Estimates, from a fitted model

Columns: ML-estimated lattice constant a [angstroms]; ML-estimated volume per atom [Å³ per atom]; ML-estimated formation enthalpy [eV per atom]; ML-estimated thermal conductivity [W/(m K)]
Ca$_3$CoIrO$_6$ (R-3c, no. 167): 9.55 12.09 -2.32 2.51
RhCu5Tb (#123): 4.783 14.42 -0.23 43.5
Sr$_3$Lu$_2$Cu$_5$O$_{11}$ (F-43m, no. 216): 4.413 12.54 -2.20 4.65
Cd$_3$AsSe$_4$F (P6$_3$mc, no. 186): 8.21 24.2 -0.73 0.59
Sn3As (Pm-3m): 4.714 26.0 -0.08 22.6
Y$_6$Te$_{23}$Ga (Fm-3m, no. 225): 7.99 30.6 -0.88 12.5
BeSbRh (F-43m, no. 216): 5.738 15.93 -0.41 35.2
InAgSe$_{0.38}$S$_{1.62}$ (I-42d, no. 122): 5.925 24.6 -0.52 0.79